Q: What does ML-r2SCAN+rVV10 shifted to the HSE06 gap give for Ag6Li4S5 [P6_3/mmc]?
A: The Abbe coefficient is 9.

Q: What does ML-r2SCAN shifted to the HSE06 gap give for RbSc(SO3)(SO4) [R-3m]?
A: The Abbe coefficient is 49.

Task: estimate the ML-r2SCAN+rVV10 shifted to the HSE06 gap result for NbK3Se4 [Pnma].
Answer: Abbe coefficient 7

Task: estimate the ML-r2SCAN+rVV10 shifted to the HSE06 gap result for SO2Br2 [Fdd2].
Answer: Abbe coefficient 20

Task: estimate the ML-r2SCAN+rVV10 shifted to the HSE06 gap result for B15H10Se6Ag [P2/c].
Answer: Abbe coefficient 19

Task: estimate the ML-r2SCAN shifted to the HSE06 gap result for Dy2H4Se [R-3m].
Answer: Abbe coefficient 10

Q: What does ML-r2SCAN shifted to the HSE06 gap give for RbLuS2O8 [P-3]?
A: The Abbe coefficient is 76.

Q: What does ML-r2SCAN+rVV10 shifted to the HSE06 gap give for lithium zinc thiophosphate [I-4]?
A: The Abbe coefficient is 22.

Q: What does ML-r2SCAN+U+rVV10 shifted to the HSE06 gap give for Ni3Li4F16 [P2_1/c]?
A: The Abbe coefficient is 13.

Q: What does ML-r2SCAN+rVV10 shifted to the HSE06 gap give for HgLiPS4 [I-4]?
A: The Abbe coefficient is 15.

Q: What does ML-r2SCAN shifted to the HSE06 gap + spin-orbit coupling give for CsK5F6 [C2/m]?
A: The Abbe coefficient is 88.

Q: What does ML-r2SCAN+rVV10 shifted to the HSE06 gap give for O20H13Cl2N3 [P-1]?
A: The Abbe coefficient is 67.

Task: estimate the ML-r2SCAN shifted to the HSE06 gap result for CaY6NpTi3O18 [P1].
Answer: Abbe coefficient 31

Task: estimate the ML-r2SCAN+rVV10 shifted to the HSE06 gap result for P7H10S2 [Pbcm].
Answer: Abbe coefficient 16

Q: What does ML-r2SCAN shifted to the HSE06 gap give for Zr15AuPb16O48 [P1]?
A: The Abbe coefficient is 16.

Task: estimate the ML-r2SCAN shifted to the HSE06 gap result for Rb2Ga2O9As2 [P-3m1].
Answer: Abbe coefficient 52

Q: What does ML-r2SCAN shifted to the HSE06 gap give for SmBaLu5O10 [P21/c]?
A: The Abbe coefficient is 46.

Task: estimate the ML-r2SCAN shifted to the HSE06 gap result for AgNiCdHSe2O7 [P2_1/c].
Answer: Abbe coefficient 33

Task: estimate the ML-r2SCAN shifted to the HSE06 gap result for InTlRb2F6 [R3].
Answer: Abbe coefficient 40

Task: estimate the ML-r2SCAN+U shifted to the HSE06 gap result for Ni4MgCaF12 [C2].
Answer: Abbe coefficient 75

Q: What does ML-r2SCAN shifted to the HSE06 gap give for TbNaSi2O6 [P2_1/c]?
A: The Abbe coefficient is 67.

Task: estimate the ML-r2SCAN+U shifted to the HSE06 gap result for BaTc2P4O14 [Cc].
Answer: Abbe coefficient 22

Task: estimate the ML-r2SCAN shifted to the HSE06 gap result for PuBaNa2O4 [P2/m].
Answer: Abbe coefficient 30

Q: What does ML-r2SCAN shifted to the HSE06 gap give for TiPbLi4O6 [C2]?
A: The Abbe coefficient is 23.